Predictions of a model fitted to DFT for possibly hypothetical materials:

Calculations on Li2ZnSiO4 (space group Pna21) with ML-HSE06 yield an estimated band gap of 5.91 eV.

Calculations on the (100) surface of Pd8Ba (space group I4/mmm) with ML-r2SCAN yield a work function of 3.80 eV.